Machine-learning estimates, not calculations

When NiB(010) [Cmcm]/LaSb(100) [Fm-3m] is calculated with surrogate r²SCAN+rVV10, the separation work is 1.71 J/m2.
When MgSb2O6(101) [P4_2/mnm]/HfO2(10-1) [P2_1/c] is calculated with surrogate r²SCAN+rVV10, the separation work is 1.51 J/m2.
When Im-3m W(110) on F-43m SiC(100) is calculated with surrogate r²SCAN+rVV10 (remark: this method failed a lab check: work of separation), the separation work is 5.99 J/m2.
We ran surrogate r²SCAN+rVV10 on PtGe2(110) [Pnnm]/YPd3(100) [Pm-3m] and found that its separation work is 3.2 J/m2.
We ran surrogate r²SCAN+rVV10 on VRh3(111) [Pm-3m]/Pt(100) [Fm-3m] and found that its separation work is 4.82 J/m2.
We ran surrogate r²SCAN+rVV10 on Pm-3n Mo3Ga(100) on C2/c BiVO4(010) (remark: this method failed a lab check: work of separation) and found that its separation work is 1.95 J/m2.
When the Cu3Au(111)/ZnO(10−10) (wurtzite type) interface is calculated with surrogate r²SCAN+rVV10 (remark: this method failed a lab check: a work of adhesion's change between two substrates), the ideal work of separation (W_sep) is 1.54 J/m2.
When P21/m Pt6Si5(001) on Pm-3m MgAg(110) is calculated with surrogate r²SCAN+rVV10, the separation work is 2.66 J/m2.
We ran surrogate r²SCAN+rVV10 on PdHg(110) [P4/mmm]/Mo2N(100) [I4_1/amd] and found that its separation work is 2.77 J/m2.
We ran surrogate r²SCAN+rVV10 on the AgMg(110)/SnO2(101) (rutile type) interface (remark: this method failed a lab check: a work of adhesion's change between two substrates) and found that its ideal work of separation (W_sep) is 2.56 J/m2.
We ran surrogate r²SCAN+rVV10 on Ti2GaN(0001) [P6_3/mmc]/Li(111) [Im-3m] and found that its separation work is 2.19 J/m2.
We ran surrogate r²SCAN+rVV10 on Pmmn RuB2(110) on F-43m ScPtSb(110) (remark: this method failed a lab check: work of separation) and found that its separation work is 2.54 J/m2.
When LiPd(0001) [P-6m2]/Cs2PtC2(10-10) [P-3m1] is calculated with surrogate r²SCAN+rVV10 (remark: this method failed a lab check: work of separation), the separation work is 0.68 J/m2.
When MgAg(110) [Pm-3m]/CdTe(111)B [F-43m] is calculated with surrogate r²SCAN+rVV10 (remark: this method failed a lab check: work of separation), the separation work is 0.83 J/m2.
When TbAsO4(100) [I4_1/amd]/AgI(110) [F-43m] is calculated with surrogate r²SCAN+rVV10, the separation work is 0.47 J/m2.
We ran surrogate r²SCAN+rVV10 on Ni(110) [Fm-3m]/ZrN(100) [Fm-3m] and found that its separation work is 2.87 J/m2.